Machine-learning estimates, not calculations

[ML-estimated HSE06] zircon, ZrSiO4, Mg on Si's site next to interstitial Na: fixed-charge binding energy (q = +1) = 0.6 eV
[ML-HSE06] 4H-SiC (P63mc), Bi_C-F_C complex: stabilization energy of the pair in Bi_C(+1) + F_C(+1) → Bi_C–F_C(+2) = 1.19 eV